Cs2Sn(OH)6 [R-3], at 300 K | ML-r²SCAN | isotopically pure lattice thermal conductivity: 1.7 W/(m K)
tetragonal Ag$_{2}$Cs$_{2}$S$_{4}$Zr [P4$_{2}$/mcm, tetragonal], temperature: 300 | ML-r²SCAN+rVV10 | mean lattice thermal conductivity with one isotope of each element at 300 K by the Boltzmann equation in r2SCAN: 0.9 W/(m K)
monoclinic CuTe$_{5}$Y$_{3}$ [Pc, monoclinic], temperature: 300 | ML-r²SCAN+rVV10 | mean lattice thermal conductivity with one isotope of each element at 300 K by the Boltzmann equation in r2SCAN: 1.2 W/(m K)
Ag7Zr6F31 [R-3], at 300 K | ML-r²SCAN | isotopically pure lattice thermal conductivity: 0.9 W/(m K)